Provenance: each value below was estimated by a machine-learned model emulating the named method, and none was calculated or measured. Some random noise has been added.

Turning to the copper (111)-on-tantalum(V) nitride (011) interface carrying 0.11 ML of carbon (remark: this method failed its lab check), the estimated r²SCAN+rVV10 relaxed separation work (lower of the values for leaving the impurity on the film or on the substrate) amounts to about 1.29 J/m2.
For the Al_Si substitutional defect where tungsten disilicide meets silicon (001) (remark: an idealized interface), the segregation energy (best interface site versus semiconductor bulk, negative values favour pile-up) at the estimated r²SCAN level of theory is about -1.2 eV.
Property: relaxed work of separation (impurity left on the energetically preferred surface); system: the molybdenum (110)/B-terminated titanium diboride (0001) interface with 8.7e14 sulfur atoms per square centimetre (remark: this method has passed no lab check, and failed one on pairs that react); estimated r²SCAN+rVV10 value: 0.5 J/m2.
Estimated r²SCAN puts the relaxed separation work (lower of the values for leaving the impurity on the film or on the substrate) for lead (001) bonded to Ti-terminated Ti<sub>2</sub>AlC (0001) with 7.2e14 carbon atoms per square centimetre in between (remark: not checked against measurements) at 1.3 J/m2.
Checked the estimated HSE06 binding energy (positive if they attract) (between neutral defects) for Bi on B's site next to interstitial Na in BN (F-43m) and got 0.2 eV.
Here the binding energy E$_{b}$ (energy released on pairing) for neutral pair from neutral constituents for the Ag-Ru pair (Ag$_\text{Ge}$–Ru$_\text{Si}$) in zinc-blende SiGe (ordered arrangement of the alloy atoms) is given by estimated HSE06 as 0.4 eV.
In the case of Sb incorporated on the N sublattice adjacent to the S interstitial in β-Si3N4, the complex binding energy for neutral defects (energy cost of separating the pair) from estimated HSE06 is 2.7 eV.
In this work, the binding energy (positive means attraction) for neutral pair from neutral constituents for the C-Y pair (C_Si–Y_Si) in zinc-blende Si0.5Ge0.5 (ordered alloy phase) at the estimated HSE06 level is about 0.5 eV.
